At the ML-r²SCAN+rVV10 level, hexagonal In2ZnNb12Hf (P6_3/mmc) shows a formation energy of -0.05 eV/atom.
According to ML-r2SCAN, Ge(111) contacted by ZrAg has an interfacial energy σ of -0.78 J/m².
At the ML-r2SCAN level, triclinic CuHf3C (P-1) shows a compression modulus of 149 GPa.
According to ML-r2SCAN, orthorhombic AlLiF4 (Cmcm) (remark: without LO-TO splitting) has a highest phonon wavenumber at q = 0 (without LO–TO splitting) of 711 cm-1.
According to ML-r²SCAN with HSE06 band edges, Nb3In on 4H-SiC(000-1) (remark: this method failed a lab check) has an Ec − EF at the interface of 1.76 eV.
At the ML-r2SCAN level, crystalline Mo3VN4 on an a-ZrO2 substrate (remark: a learned potential made the glass) shows a work per unit area to separate the interface without relaxation of 2.14 J/m².
According to ML-r2SCAN, Rh3Ni5 (Cmmm) has a compression modulus of 225 GPa.
According to ML-DD-RSH-CAM, a silver interstitial defect (Ag_i) in orthorhombic In4As3P (Pmm2) (remark: further charges may be stable) has a (+1/0) level relative to the valence band maximum of 0.69 eV.
According to ML-r²SCAN on a learned potential's paths, diffusion of interstitial oxygen in triclinic Ir2CoNiO6 (P1) (ion charge: -2, path: the easiest) has a migration energy of 0.75 eV.
At the ML-r2SCAN level, the Mg_Ba–Ba_Mg double antisite in orthorhombic PtMg2Ba (Cmcm) (charge: 0) shows a formation energy of a pair of neighbouring anti-site defects of 1.58 eV.
At the ML-r2SCAN level, rhombohedral RhGaZn3S6 (R3m) (remark: without LO-TO splitting) shows a highest phonon wavenumber at q = 0 (without LO–TO splitting) of 394 cm-1.
According to an ML model of the study of a defect (r²SCAN, against HSE06's band edges, with one trapped carrier's self-interaction removed), Al on Ti's site in Y3BiTi4O14 (C2/c) (remark: further charges may be stable) has an E_form (mid-gap Fermi level, growth conditions favoring the defect) of 0.00 eV.